Values estimated by a neural network for known or invented materials (not calculations)

[ML-r2SCAN with HSE06's shift] a-Si0.54Sr0.46O0.8N0.49 (remark: a learned potential made the glass; this method failed a lab check): estimated E_g (Tauc) = 4.40 eV
[ML-RPBE] rubidium vanadium chromium oxide Rb2V4CrO12 (#12), (31-1) surface: RPBE-calculated hydrogen adsorption energy ΔE_H* = -0.46 eV
[ML-DD-RSH-CAM] Gd2MgO4 (Fd-3m), Zr on Gd's site (remark: further charges may be stable): E(0/+) - E_VBM = 5.93 eV
[ML-r²SCAN] Mn (#229), iron dissolved at low concentration: dissolution energy from the elemental solute = -0.02 eV